Learned estimates of DFT results for known or invented materials (not calculations):

ML-DFT-r2SCAN predicts that Ra₄Ba₂Hf₅ZrO₁₈ (C2/m) has an electronic permittivity of 4.43. ML-r²SCAN+rVV10 gives Ag2CdGeSe3O (Pmn21) a formation energy of -0.49 eV/atom.